{"compound": "manganese monogermanide", "space_group": "P4/mmm", "system": "Va(Ge)^0, in the germanium-rich limit", "method": "ML-r2SCAN", "unrelaxed defect formation energy [eV]": 0.95}
{"compound": "Na4Ag2BiP", "space_group": "Amm2", "system": "Va(Na)^0, in the sodium-rich limit", "method": "ML-r2SCAN", "unrelaxed defect formation energy [eV]": 1.84}
{"compound": "Gd2O2(O2)", "space_group": "C2/m", "system": "Va(Gd)^0, in the gadolinium-rich limit", "method": "ML-r2SCAN", "unrelaxed defect formation energy [eV]": 14.7}
{"compound": "LaSmHf2O7", "space_group": "Imma", "system": "Va(O)^0, in the oxygen-rich limit", "method": "ML-r2SCAN", "unrelaxed defect formation energy [eV]": 6.8}